Throughout this document, values are a machine-learned model's estimates of what the named functional would produce, not calculations or measurements. Some random noise has been added.

Within ML-estimated HSE06, the binding energy (separated minus paired, all defects neutral) for the nearest-neighbour configuration of one fluorine atom adsorbed on the sheet and the tantalum adatom in monolayer WSe₂ comes to 3.2 eV.
For a pair made of a H interstitial and Bi on the Al site in zincblende aluminium arsenide (F-43m), the ML-estimated HSE06 E_bind (energy cost of separating the pair) for neutral pair from neutral constituents is 0.9 eV.
ML-estimated HSE06 binding energy (positive if they attract) (between neutral defects) for In on B's site next to interstitial Zr in BN (F-43m): about -0.02 eV.
The ML-estimated HSE06 data give the binding energy (positive if they attract) (between neutral defects) for Pd_i-Se_C in 3C-silicon carbide as 1.0 eV.
[ML-estimated HSE06] The complex binding energy (positive means attraction) for neutral pair from neutral constituents for a Sb-for-O substitution paired with W in an interstitial position in quartz-type GeO2 is 2.01 eV.
In the case of an oxygen dopant on a nitrogen site next to a tungsten dopant on a boron site in zincblende BN, the complex binding energy for neutral pair from neutral constituents (energy released on pairing) from ML-estimated HSE06 is 0.7 eV.
The ML-estimated HSE06 pair binding energy (isolated defects minus complex) for neutral defects for a defect pair of a substitutional H atom and a substitutional Ga atom (H_C–Ga_C) in C (#227) is 5.7 eV.
If you need the Eb for neutral pair from neutral constituents (isolated defects minus complex) for a vacancy–Sb defect pair (V_O–Sb_Si) in alpha-quartz SiO2 (No. 154), ML-estimated HSE06 gives 3.7 eV.
Q: What is the ML-estimated HSE06 pairing energy for neutral pair from neutral constituents (> 0 is attractive) for a vacancy of In next to Cu on In's site in bixbyite In2O3 (Ia-3)? A: 0.8 eV.
Within the ML-estimated HSE06 approximation, the pair binding energy (energy of the isolated neutral defects minus that of the neutral pair) for an added vanadium atom on top of the layer and an added chlorine atom on top of the layer in adjacent positions in the monolayer MoSe₂ lattice takes the value 2.8 eV.
For the complex binding energy (energy cost of separating the pair) for neutral pair from neutral constituents for a defect pair of the C interstitial and Ga-site Sr in CuAu-I ordered InGaAs₂ (P-4m2, an ordered alloy), the ML-estimated HSE06 value is about 0.8 eV.
The ML-estimated HSE06 data give the pair stabilization energy (energy saved by combining two neutral defects into a neutral complex) for a defect pair in monolayer MoSe₂ with a vacant Se site next to the copper adatom as 2.5 eV.
In ML-estimated HSE06, the complex binding energy (neutral defects, positive if bound) associated with a chlorine–calcium defect pair (Cl_i–Ca_Ge) in tetragonal GeO2 is 2.4 eV.
The ML-estimated HSE06 prediction for the defect binding energy (pair and separate parts all uncharged, positive means bound) of bromine on the Se sublattice with one hydrogen atom in place of a host Se atom as its nearest neighbour in monolayer MoSe₂ is 1.2 eV.
For an interstitial Mo atom complexed with an interstitial Li atom in zinc-blende GaP (F-43m), the binding energy (positive if they attract) (between neutral defects) at the ML-estimated HSE06 level of theory is 0.8 eV.
Using ML-estimated HSE06, we find that the binding energy (positive if bound) for neutral pair from neutral constituents for the complex formed by Fe in an interstitial position and a Si vacancy in hafnon (hafnium(IV) silicate) is 10.0 eV.
System: a substitutional Bi impurity at the C site paired with an interstitial Zr atom (Bi(C)–Zrᵢ) in 3C-silicon carbide (F-43m, No. 216); functional: ML-estimated HSE06; binding energy (positive if they attract) (between neutral defects): 0.8 eV.
Evaluating the binding energy (positive if they attract) (between neutral defects) for an Ag–Ru defect pair (Ag_Ga–Ru_i) in alpha-GaN with ML-estimated HSE06 gives 3.94 eV.
